Estimates for ideal, clean interfaces

surrogate r2SCAN+rVV10 gives CuScO2(10-10)/Ga2AsP(100) [zincblende (110)] a work of interfacial separation of 0.5 J/m2.